Surrogate-model predictions

ML-r2SCAN+rVV10 run on HfB2 (11-20) (P6/mmm) covered by HoTl (100) (Pm-3m) finished: work of separation = 3.62 J/m²
ML-r2SCAN+rVV10 run on SrSb2O6 (10-12) (P-31m) covered by HfW2 (100) (Fd-3m) (remark: this method failed a lab check: work of separation) finished: work of separation = 3.99 J/m²
ML-r2SCAN+rVV10 run on CuInSe2 (110) (I-42d) covered by ZnAl2S4 (110) (Fd-3m) finished: work of separation = 0.48 J/m²
ML-r2SCAN+rVV10 run on Rb2O (100) (Fm-3m) covered by BaHCl (001) (P4/nmm) finished: work of separation = 0.2 J/m²
ML-r2SCAN+rVV10 run on Be(0001) on Mo2C(101) (ζ-Fe2N structure) (remark: this method has passed no lab check, and failed one on pairs that react) finished: work of separation = 3.6 J/m²
ML-r2SCAN+rVV10 run on LaS (100) (Fm-3m) covered by ErSb (100) (Fm-3m) finished: work of separation = 1.52 J/m²
ML-r2SCAN+rVV10 run on Au (111) (Fm-3m) covered by TbMg (111) (Pm-3m) finished: work of separation = 3.06 J/m²
ML-r2SCAN+rVV10 run on P-3m1 TiSe2(0001) on Fd-3m ScNi2(111) finished: work of separation = 2.17 J/m²